Compound; Symmetry; Case; Theory; Remark; Result
silicon(110)–hafnium digermanide interface; -; -; ML-r2SCAN meta-GGA; -; specific interface energy γi 0.7 J/m2
Bi2MnTm2B2; Cmcm, no. 63; -; ML-r2SCAN+rVV10; -; E_f -0.6 eV per atom
strontium manganese trioxide (SrMnO3); R3m, no. 160; absolute temperature 300 K; ML-r2SCAN meta-GGA; -; isotopically pure lattice thermal conductivity 6 W/m·K
amorphous Sb33B17In20S30; -; -; ML-r2SCAN+rVV10; a learned potential made the glass; E 37 GPa
Zn3U2Si2; C2/m, no. 12; -; ML-r2SCAN meta-GGA; -; estimated E_gap 0.0 eV
amorphous Mo57La18B14Nb11 oxide; -; -; ML-r2SCAN meta-GGA; a learned potential made the glass; static dielectric constant ε0 13
LiAuHf; Pnma; neutral Hf vacancy, Hf-rich; ML-r2SCAN meta-GGA; -; formation enthalpy 2.2 eV
InGa3N4; Cm; interstitial N; ML-r2SCAN with HSE06 band edges; further charges may be stable; (0/-) defect level above the top of the valence band 2.0 eV
ThZnN2; P4_332, no. 212; -; ML-HSE06 hybrid DFT; -; estimated E_gap 2.7 eV
Y2GeS4; Pnma, no. 62; (110) slab, from the bulk band edges; ML-r2SCAN meta-GGA; -; IP 6.0 eV
CdAu2F8; P-1, no. 2; -; ML-r2SCAN+rVV10; -; E_f -1.6 eV per atom
SnYSe3; Imm2, no. 44; -; ML-r2SCAN meta-GGA; -; intraband plasma energy at the r2SCAN level 2.6 eV
CsTlS2O8; P-3, no. 147; -; ML-r2SCAN meta-GGA; -; shear modulus 14 GPa
MgAs2; Cc; -; ML-r2SCAN meta-GGA; -; effective mass of a hole (m*h) 0.7 m_0
hexagonal tungsten diselenide (0001)/cubic lanthanum oxide (110) heterointerface; -; -; ML-r2SCAN+rVV10 with HSE06 band edges; -; valence band offset (WSe2 relative to La2O3) 0.4 eV
VNb5Sb2; Pc, no. 7; (010) slab; ML-r2SCAN+rVV10; -; work function Φ 4.1 eV
MoZn3Ba2Ge4; P-4m2, no. 115; -; ML-r2SCAN meta-GGA; -; plasma frequency ωp 3.5 eV
junction between barium titanate and PbZr0.75Sn0.25O3, coherently strained to (001)-oriented Sr0.5Pb0.5HfO3; -; -; an ML model of a dielectric-dependent hybrid + SOC; this method failed a lab check; valence band offset (BaTiO3 relative to PbZr0.75Sn0.25O3) -0.3 eV
CsTlGeOS2; C2/m; (111) surface; ML-r2SCAN meta-GGA; -; IP 4.8 eV
monolayer HfSe2 on TaSe2; -; -; ML-r2SCAN+rVV10; -; unrelaxed work of adhesion 0.3 J/m2
Pt3BiTl2La3S7; I-4, no. 82; absolute temperature 300 K; ML-r2SCAN+rVV10; -; isotopically pure lattice thermal conductivity 0.7 W/m·K
glassy Si22.7Ga8.2Ba5.4B4.9O35.3N23.5; -; -; ML-r2SCAN with HSE06's shift; "a learned potential made the glass; this method failed a lab check"; estimated E_Tauc 4.6 eV
MnZn4S5; Cm, no. 8; -; ML-r2SCAN meta-GGA; without LO-TO splitting; top zone-centre optical mode 334 cm^-1
TiPr14Hf; Amm2, no. 38; -; ML-r2SCAN meta-GGA; -; plasma frequency ωp 1.9 eV